Output of a DFT surrogate.

With ML-HSE06 with spin–orbit coupling, we obtain for SiGe (96.875% Ge)/GeSn (9.375% Sn) grown on Si0.75Ge0.25(110) (remark: this method failed a lab check) a valence-band offset (first layer minus the second layer) of -0.25 eV.